At the ML-r²SCAN level, Sc3Nb3Sb4Ru6 [Pmmm] shows a reflectance (550 nm) of 55 %.
At the ML-r²SCAN level, SrScF5 [P4/mmm] shows a hole density of states mass of 6 m_e.
According to ML-r2SCAN+rVV10, C10H6O4As4 [Fmmm] has an estimated least direct gap slope with log volume of 2.3 eV.
At the ML-r2SCAN+rVV10 level, C4H4Mo2Cl2O6 [Pbca] shows a cohesive energy of 5.1 eV/atom.
According to ML-r²SCAN, Nd2InGe2 [P4/mbm] has a longitudinal sound speed of 4.0 km/s.
At the ML-r2SCAN+rVV10 level, Dy6ZnTe2 [P-62m] shows a lowest plasma frequency of 1.5 eV.
According to ML-r²SCAN, MgNi2Al2 [P4/nmm] has an interband ε2 (1.5 eV) of 21.
According to ML-r2SCAN+rVV10, Si6H14N4O2 [C2/c] has a distance to the next valence band of 0.00 eV.